Values estimated by a neural network for materials that may not exist:

| Crystal | Space group | Functional | Mean interband ε″ (800–2500 nm) |
|---|---|---|---|
| Ba3MgFe2O9 | P-3m1 | ML-r2SCAN+U | 9 |
| SrGa4Pt2 | Immm | ML-r2SCAN meta-GGA | 34 |
| Ca9Zn2As9Au4 | P4_2/nmc, #137 | ML-r2SCAN meta-GGA | 5 |
| VOTe | P3m1, #156 | ML-r2SCAN+rVV10 | 18 |